Surrogate-model predictions

film of Im-3m Na(110) on Fm-3m Co2MnGa(110) by ML-r2SCAN+rVV10 -> W_sep 1.44 J/m2
film of Pm-3m YAg(100) on Fm-3m Al(110) by ML-r2SCAN+rVV10 -> W_sep 2.6 J/m2